Values estimated by a neural network (not calculations)

CdScGaS₄ (Imma)
functional: ML-r2SCAN meta-GGA
elastic modulus c12: 44 GPa

Sc6MgSn (P4/mmm)
functional: ML-r2SCAN meta-GGA
elastic modulus c12: 41 GPa

Bi₆ZnO₈(SO₄)₂ (C2)
functional: ML-r2SCAN meta-GGA
elastic modulus c12: 33 GPa

SrAgScSe₃ (P2₁/m)
functional: ML-r2SCAN meta-GGA
elastic modulus c12: 33 GPa

BaSe₆S₈ (R3̄)
functional: ML-r2SCAN meta-GGA
elastic modulus c12: 10 GPa

Mg₂CrTi₃S₈ (R3̄m)
functional: ML-r2SCAN meta-GGA
elastic modulus c12: 65 GPa

Ga8Se9S3 (P-1)
functional: ML-r²SCAN+rVV10
elastic modulus c12: 16 GPa

CoAgZn₂ (P4/mmm)
functional: ML-r2SCAN meta-GGA
elastic modulus c12: 81 GPa